Task: estimate the ML-r2SCAN meta-GGA result for CuGaOS (I2_12_12_1) (at 300 K).
Answer: lattice contribution to the thermal conductivity with 100 nm grains 2.1 W/mK

Task: estimate the ML-r2SCAN meta-GGA result for Ca3Pd2O6 (C2/c) (at 300 K).
Answer: lattice contribution to the thermal conductivity with 100 nm grains 3.4 W/mK

Q: What does ML-r²SCAN+U give for Y2LaSbO7 (Imma) (at 300 K)?
A: The lattice contribution to the thermal conductivity with 100 nm grains is 1.9 W/mK.

Q: What does ML-r²SCAN+U+rVV10 give for Cs4SnCl6 (R-3c) (at 300 K)?
A: The lattice contribution to the thermal conductivity with 100 nm grains is 0.39 W/mK.